Surrogate-model predictions

2H-tungsten diselenide, rhenium-titanium pair (Re_{W}–Ti_{W}) by surrogate HSE06 → pairing energy (positive = bound) for Re_{W}^+ + Ti_{W}^- → (Re_{W}-Ti_{W})^0 0.44 eV
monoclinic hafnium dioxide, potassium-silicon pair (K_{Hf}–Si_{Hf}) by ML-HSE06 → pairing energy (positive = bound) for K_{Hf}^+ + Si_{Hf}^0 → (K_{Hf}-Si_{Hf})^+ 1.98 eV